Rough figures, taken from calculations and perturbed at random

Formula, Symmetry, Case, Theory, Result
monoclinic HfO2, P21/c, Y occupying one Hf site adjacent to C at a site normally held by O, approximate HSE06, +2/0 level relative to the VBM 2.94 eV
α-Al2O3, -, N on O's site next to interstitial H, approximate HSE06, complex binding energy for total charge -2 -0.04 eV